Learned estimates of DFT results for materials that may not exist:

ML-r²SCAN run on Co₃RuSi₆ (cobalt ruthenium silicide) (space group #156) finished: incompressibility K = 208 GPa
ML-r²SCAN run on Mg-Ba-Al compound MgBa₇Al₄ (space group #65) finished: incompressibility K = 17 GPa
ML-r2SCAN+rVV10 run on TbCu3Te3 (space group R-3) finished: incompressibility K = 54 GPa
ML-r2SCAN+U run on CuCrF6 (space group P-1) finished: incompressibility K = 38 GPa
ML-r²SCAN run on Ba2YGaS5 (space group P21/c) finished: incompressibility K = 44 GPa
ML-r²SCAN run on Ca-Rh-Zn compound Ca₃RhZn₈ (space group #160) finished: incompressibility K = 70 GPa
ML-r²SCAN run on Ca3Zn3Al (space group C2/m) finished: incompressibility K = 40 GPa
ML-r²SCAN run on Lu₂Hf₂AsPd₂Pt (space group #111) finished: incompressibility K = 130 GPa